# Machine-learning estimates (not simulated directly)

glassy In$_{2}$O$_{3}$-Ga$_{2}$O$_{3}$-SiO$_{2}$ (molar ratio 72.4:18.1:9.5) by ML-r²SCAN+rVV10 (remark: a learned potential made the glass) → modulus of elasticity in tension 107 GPa